Estimates only: a machine-learned model predicted what each named method would give, and no value below is a calculation or measurement. Some random noise has been added.

With exchange and correlation described by estimated r2SCAN, the energy of segregation (dopant at the optimal interface site minus dopant in the semiconductor) for Ga occupying one Si site at the Si(001) face beneath a layer of CuSe2 (relaxed from COD 4105298) (remark: an idealized interface) is -1.18 eV.
In estimated r2SCAN, the segregation energy associated with an extra Zr atom between lattice sites placed at the Pt7Cu-on-SiGe(110) interface (remark: an idealized interface) is -3.64 eV.
[estimated r2SCAN] The solute segregation energy (energy with the dopant at its preferred interface site less that with it in the semiconductor) for P on a host lattice site at the buried interface of NbPt2-covered SiGe(110) (remark: an idealized interface) is -1.3 eV.
Estimated interfacial segregation energy (energy at the preferred interface site, taking the semiconductor interior as zero) for the Sc_i defect at the interface that Si(001) forms with Ca5Ge3 (remark: an idealized interface) (estimated r2SCAN): -1.2 eV.
The best-site segregation energy (interface minus semiconductor interior) obtained with estimated r2SCAN for interstitial Ta located at the Si(111)/YB2 boundary (remark: an idealized interface) is -1.1 eV.
Modelling interstitial Ni at the Si(110) face beneath a layer of FeB4 (remark: an idealized interface) with estimated r2SCAN, one finds that the segregation energy (dopant energy at the best interface site minus that inside the semiconductor) is -1.2 eV.
In the case of an interstitial Na atom at the interface between TaGe2 and Ge(111) (remark: an idealized interface), the interfacial segregation energy from estimated r2SCAN is -0.7 eV.
Checked the estimated r2SCAN interface segregation energy (referenced to the dopant inside the semiconductor, negative if the best interface site attracts it) for one Be atom in place of a host Si atom where amorphous Al2Mg2O5 meets Si(001) (remark: an idealized interface; a learned potential made the glass) and got about -0.6 eV.
Based on estimated r2SCAN, the interfacial segregation energy for substitutional Sb at the interface of Si(110) with an overlayer of Ni2Ge (remark: an idealized interface) is estimated at -0.78 eV.
The estimated r2SCAN prediction for the interface segregation energy of the TaSi2/SiGe(110) heterointerface hosting a single Fe interstitial (remark: an idealized interface) is -2.8 eV.
Estimated r2SCAN puts the segregation energy (dopant energy at the best interface site minus that inside the semiconductor) for a substitutional Al atom where amorphous Zr0.9Al0.1O1.95 meets Si(001) (remark: an idealized interface; a learned potential made the glass) at -0.5 eV.
With estimated r2SCAN, the best-site segregation energy (interface minus semiconductor interior) for the amorphous Ga2O3/Si3Ge(001) interface with the H interstitial (remark: an idealized interface; a learned potential made the glass) is about -1.4 eV.
Estimated r2SCAN | a single Nb interstitial at the Si(111) face beneath a layer of AgZn (remark: an idealized interface) | interfacial segregation energy | -1.7 eV
For reference, the estimated r2SCAN interface segregation energy for the NbAl3/Si(111) heterointerface hosting a substitutional Bi atom (remark: an idealized interface) is -1.4 eV.
Result for one Mn atom in an interstitial position at the Si(111) face beneath a layer of V3Sn (remark: an idealized interface), estimated r2SCAN level, best-site segregation energy: -2.4 eV.
At the estimated r2SCAN level, the segregation energy (dopant energy at the best interface site minus that inside the semiconductor) for P substituting for Si at the interface that Si(001) forms with Ta2B (remark: an idealized interface) is -0.8 eV.
Applied to the VN/Si(001) heterointerface hosting Bi on the Si sublattice (remark: an idealized interface), estimated r2SCAN gives the segregation energy per dopant atom as about -1.3 eV.
